Predictions of a model fitted to DFT (not simulated directly):

Q: What does ML-r²SCAN+rVV10 with HSE06 band edges give for the ML α-In₂Se₃ (octahedral In down)/VN(100) interface (remark: this method failed a lab check)?
A: The electron injection barrier is -0.5 eV.

Task: estimate the ML-r²SCAN+rVV10 with HSE06 band edges result for the ML SnO/Rh(111) interface (remark: this method failed a lab check).
Answer: electron injection barrier 1.8 eV

Q: What does ML-r²SCAN+rVV10 with HSE06 band edges give for the ML α-In₂Se₃ (tetrahedral In down)/TiC(100) interface (remark: this method failed a lab check)?
A: The electron injection barrier is 0.6 eV.

Q: What does ML-r²SCAN+rVV10 with HSE06 band edges give for monolayer PtS2 on Co(10-10) (remark: this method failed a lab check)?
A: The electron injection barrier is 1.3 eV.

Task: estimate the ML-r²SCAN+rVV10 with HSE06 band edges result for the ML BiOI/TiTe₂ interface (remark: this method failed a lab check).
Answer: electron injection barrier 0.2 eV

Q: What does ML-r²SCAN+rVV10 with HSE06 band edges give for monolayer SnSe2 on AuAl2(111) (remark: this method failed a lab check)?
A: The electron injection barrier is 0.1 eV.

Task: estimate the ML-r²SCAN+rVV10 with HSE06 band edges result for the ML WSe₂/Mo(111) interface (remark: this method failed a lab check).
Answer: electron injection barrier 0.7 eV

Q: What does ML-r²SCAN+rVV10 with HSE06 band edges give for the ML PdS₂/graphite interface (remark: this method failed a lab check)?
A: The electron injection barrier is 0.7 eV.

Q: What does ML-r²SCAN+rVV10 with HSE06 band edges give for monolayer HfS2 on Mo(110) (remark: this method failed a lab check)?
A: The electron injection barrier is 0.4 eV.

Task: estimate the ML-r²SCAN+rVV10 with HSE06 band edges result for the ML BiOCl/Sn(101) interface (remark: this method failed a lab check).
Answer: electron injection barrier -0.2 eV

Task: estimate the ML-r²SCAN+rVV10 with HSE06 band edges result for the ML HfS₂/Ag(100) interface (remark: this method failed a lab check).
Answer: electron injection barrier 0.3 eV

Task: estimate the ML-r²SCAN+rVV10 with HSE06 band edges result for the ML MoSe₂/Ag(110) interface (remark: this method failed a lab check).
Answer: electron injection barrier 0.4 eV